Output of a DFT surrogate for possibly hypothetical materials:

With ML-r²SCAN, we obtain for Y16LiSi31 [Fm-3m, No. 225] a V/N of 19.9 Å³/atom.